Estimates for ideal, clean interfaces

With ML-predicted r²SCAN+rVV10, we obtain for I4/mmm TiAl3(001) on P63/mmc Be(10-10) an ideal work of separation of 3.36 J m⁻².

With ML-predicted r²SCAN+rVV10, we obtain for TiTc(100) on top of Sc₂O₂S(0001) (remark: this method failed a lab check: work of separation) an ideal work of separation of 1.9 J m⁻².

With ML-predicted r²SCAN+rVV10, we obtain for Ag(111) on PbWO4(001) (scheelite structure) (remark: this method failed a lab check: a work of adhesion's change between two substrates) an ideal work of separation of 0.58 J m⁻².

Calculations on Pmmn Cu3Ge(100) on P63/mmc Be(10-10) with ML-predicted r²SCAN+rVV10 yield an ideal work of separation of 2.86 J m⁻².